Q: What does ML-DFT-HSE06 give for orthorhombic VFeSi2O6 (Pna21, #33)?
A: The high-frequency relative permittivity is 3.28.

Q: What does ML-DFT-HSE06 give for monoclinic PbTiP2O8 (C2/c, #15)?
A: The high-frequency relative permittivity is 3.60.

Task: estimate the ML-DFT-r2SCAN result for Nb2Co2GeO8 (C2/m).
Answer: high-frequency relative permittivity 5.68

Q: What does ML-DFT-r2SCAN give for rhombohedral Ni3Cd4SrS8 (R-3m, #166)?
A: The high-frequency relative permittivity is 9.3.

Q: What does ML-DFT-r2SCAN give for orthorhombic Sc2SiO4Se (Pbcm, #57)?
A: The high-frequency relative permittivity is 5.18.

Q: What does ML-DFT-r2SCAN give for Sr3SiO5 (I4/mcm)?
A: The electronic contribution to the dielectric constant from r2SCAN is 3.25.

Q: What does ML-DFT-r2SCAN give for orthorhombic AlCsGeO4 (Pna21, #33)?
A: The electronic contribution to the dielectric constant from r2SCAN is 2.64.

Q: What does ML-r2SCAN+U give for Mg30CoVO32 (P4/mmm)?
A: The high-frequency relative permittivity is 3.18.